Machine-learning estimates, not calculations

Within ML-hybrid DFT (HSE06), an iron-for-aluminum substitution neighboring an interstitial copper atom in sapphire (Al2O3) is found to have a pair binding energy (isolated defects minus complex) for (Fe_Al-Cu_i)⁻ formed from Fe_Al²⁻ + Cu_i⁺ of 2 eV.
A silicon-for-gallium substitution neighboring an yttrium-for-gallium substitution in zinc blende GaAs (space group F-43m) was studied in ML-hybrid DFT (HSE06), where its pair binding energy (isolated defects minus complex) for (Si_Ga-Y_Ga)⁺ formed from Si_Ga⁺ + Y_Ga⁰ equals 0.08 eV.
Within ML-predicted hybrid DFT (HSE06), a carbon-for-nitrogen substitution neighboring a sodium-for-boron substitution in hexagonal BN is found to have a pair binding energy (isolated defects minus complex) for neutral pair from neutral constituents of 1.48 eV.
A calcium-for-gallium substitution neighboring a germanium-for-gallium substitution in hexagonal GaN was studied in surrogate hybrid DFT (HSE06), where its pair binding energy (isolated defects minus complex) for (Ca_Ga-Ge_Ga)⁺ formed from Ca_Ga⁰ + Ge_Ga⁺ equals 0.25 eV.
Within ML-predicted hybrid DFT (HSE06), Sb on C's site next to interstitial O in 4H-SiC (space group P63mc) (remark: shallow levels aren't counted) is found to have a (3+/+) thermodynamic transition level above the valence band edge of 0.21 eV.
Within estimated DFT (r2SCAN), interstitial zirconium (Zr_i) diffusion in cubic Si (space group Fd-3m) (diamond-cubic, charge state +1) is found to have a migration barrier of 2.37 eV.
Within ML-predicted hybrid DFT (HSE06), an indium-for-hafnium substitution neighboring a lanthanum-for-hafnium substitution in ferroelectric orthorhombic HfO2 (remark: shallow levels aren't counted) is found to have a (2+/+) thermodynamic transition level above the valence band edge of 0.36 eV.
A hafnium-for-gallium substitution neighboring an interstitial chromium atom in β-Ga2O3 was studied in ML-predicted hybrid DFT (HSE06), where its pair binding energy (isolated defects minus complex) for (Hf_Ga-Cr_i)²⁺ formed from Hf_Ga⁺ + Cr_i⁺ equals -0.42 eV.
Within ML-predicted hybrid DFT (HSE06), a silicon-for-germanium substitution neighboring a titanium-for-germanium substitution in argutite (GeO2) is found to have a pair binding energy (isolated defects minus complex) for neutral pair from neutral constituents of 0.03 eV.
Silicon on the oxygen site neighboring a tungsten-for-silicon substitution in sinoite (Si2N2O) was studied in ML-hybrid DFT (HSE06), where its pair binding energy (isolated defects minus complex) for (Si_O-W_Si)²⁺ formed from Si_O⁰ + W_Si²⁺ equals 1.85 eV.
Nb on Al's site next to Zr on Al's site in wurtzite AlN (space group P63mc) was studied in ML-hybrid DFT (HSE06) (remark: shallow levels aren't counted), where its (0/-) thermodynamic transition level above the valence band edge equals 4.85 eV.
Within ML-hybrid DFT (HSE06), a gallium-for-molybdenum substitution neighboring a tantalum-for-molybdenum substitution in 2H-MoS2 is found to have a pair binding energy (isolated defects minus complex) for (Ga_Mo-Ta_Mo)⁻ formed from Ga_Mo⁰ + Ta_Mo⁻ of 0.1 eV.